{"formula": "Al2Mo2NaO8Pb", "sg": "P4/nmm", "xc": "ML-r2SCAN+U shifted to the HSE06 gap", "onset of direct absorption at 1 per μm [eV]": 2.1}
{"formula": "BaCaSb2Zn", "sg": "Cmc2_1", "xc": "ML-r2SCAN+rVV10 shifted to the HSE06 gap", "onset of direct absorption at 1 per μm [eV]": 1.2}
{"formula": "FeO6ScSe", "sg": "P-31c", "xc": "ML-r2SCAN shifted to the HSE06 gap", "onset of direct absorption at 1 per μm [eV]": 3.7}
{"formula": "Cl6Rb5Tl", "sg": "P-42m", "xc": "ML-r2SCAN+rVV10 shifted to the HSE06 gap", "onset of direct absorption at 1 per μm [eV]": 5.2}
{"formula": "LaSc2TlBr2O4", "sg": "P-6m2", "xc": "ML-r2SCAN shifted to the HSE06 gap", "onset of direct absorption at 1 per μm [eV]": 4.4}
{"formula": "C3H3AgN2O3S", "sg": "P21/c", "xc": "ML-r2SCAN+rVV10 shifted to the HSE06 gap", "onset of direct absorption at 1 per μm [eV]": 5.0}
{"formula": "Ag3FO4Se", "sg": "P-43m", "xc": "ML-r2SCAN shifted to the HSE06 gap", "onset of direct absorption at 1 per μm [eV]": 3.0}
{"formula": "BiBr6Fr2Na", "sg": "Fm-3m", "xc": "ML-r2SCAN+U shifted to the HSE06 gap", "onset of direct absorption at 1 per μm [eV]": 4.1}
{"formula": "Ca2Ge2MoO7", "sg": "P-42_1m", "xc": "ML-r2SCAN shifted to the HSE06 gap", "onset of direct absorption at 1 per μm [eV]": 2.4}
{"formula": "Li6OSTe", "sg": "I4/mmm", "xc": "ML-r2SCAN shifted to the HSE06 gap", "onset of direct absorption at 1 per μm [eV]": 4.3}
{"formula": "SF3", "sg": "R-3", "xc": "ML-r2SCAN shifted to the HSE06 gap", "onset of direct absorption at 1 per μm [eV]": 4.9}
{"formula": "C7H15B10N", "sg": "P-1", "xc": "ML-r2SCAN+rVV10 shifted to the HSE06 gap", "onset of direct absorption at 1 per μm [eV]": 5.1}